Machine-learning estimates for known or invented materials.

Within ML-r2SCAN+rVV10, VAg3Se4 (P-43m) (remark: without LO-TO splitting) is found to have a highest optical phonon frequency at Γ of 308 cm⁻¹.

Within ML-r2SCAN+rVV10, Ag2GeTe4 (P4mm) (remark: without LO-TO splitting) is found to have a highest optical phonon frequency at Γ of 205 cm⁻¹.

Ti3WAs6O24 (R3) was studied in ML-r2SCAN (remark: without LO-TO splitting), where its highest optical phonon frequency at Γ equals 1058 cm⁻¹.

AgBF4 (Pnma) was studied in ML-r2SCAN (remark: without LO-TO splitting), where its highest optical phonon frequency at Γ equals 1131 cm⁻¹.

Within ML-HSE06, Ti3AlZn3ScO12 (R-3) (remark: without LO-TO splitting) is found to have a highest optical phonon frequency at Γ of 772 cm⁻¹.

HgCaC4 (P6/mmm) was studied in ML-r2SCAN (remark: without LO-TO splitting), where its highest optical phonon frequency at Γ equals 1499 cm⁻¹.

Within ML-r2SCAN+rVV10, LiSO3F (C2/m) (remark: without LO-TO splitting) is found to have a highest optical phonon frequency at Γ of 1320 cm⁻¹.

Within ML-r2SCAN, Eu2O3H2 (P-3m1) (remark: without LO-TO splitting) is found to have a highest optical phonon frequency at Γ of 3302 cm⁻¹.

Within ML-r2SCAN+rVV10, Ga2Zn3Se6 (R3) (remark: without LO-TO splitting) is found to have a highest optical phonon frequency at Γ of 266 cm⁻¹.

ZrAl2ZnN4 (Pc) was studied in ML-r2SCANh (remark: without LO-TO splitting), where its highest optical phonon frequency at Γ equals 792 cm⁻¹.

C14H6CrO6S (P-1) was studied in ML-r2SCAN+rVV10 (remark: without LO-TO splitting), where its highest optical phonon frequency at Γ equals 2985 cm⁻¹.

Si3GeAs5 (P-1) was studied in ML-r2SCAN (remark: without LO-TO splitting), where its highest optical phonon frequency at Γ equals 470 cm⁻¹.

Within ML-r2SCAN+rVV10, SnCuSc5Ca3S12 (P2_1/c) (remark: without LO-TO splitting) is found to have a highest optical phonon frequency at Γ of 360 cm⁻¹.

Within ML-r2SCAN+rVV10, ScSrAsTe (R3m) (remark: without LO-TO splitting) is found to have a highest optical phonon frequency at Γ of 235 cm⁻¹.

RhBa2SbO6 (P-1) was studied in ML-r2SCAN (remark: without LO-TO splitting), where its highest optical phonon frequency at Γ equals 713 cm⁻¹.

Within ML-r2SCAN, VBiO4 (Cmc2_1) (remark: without LO-TO splitting) is found to have a highest optical phonon frequency at Γ of 923 cm⁻¹.